Surrogate-model predictions

Hf replacing a Zr atom beside C on the Zr site in monoclinic ZrO2 was studied in ML-predicted HSE06 (remark: shallow levels aren't counted), where its transition level below conduction band (+1/0) equals 4.42 eV.

Within ML-HSE06, a nearest-neighbor pair of a Mn_i interstitial and a H interstitial in ferroelectric orthorhombic HfO2 (remark: shallow levels aren't counted) is found to have a ε(0/-1) measured down from the conduction band edge of 1.98 eV.